Estimates, from a fitted model

Columns: ML-estimated characteristic Debye temperature [kelvins]; ML-estimated volume per atom [Å³]
HfPd1.95Ni0.05Al: 182 15.97
silver tetrabromomercurate(II) (Ag2HgBr4): 92.3 29.0
Sr8Ga9.2Si10Ge26.8: 292 21.7
Ge3IMn3O6: 292 16.56
FSn: 196 19.62
Nb6P6Y: 498 16.39
Cd0.48Pd0.52Se: 187 21.8
NbPdZr: 259 18.24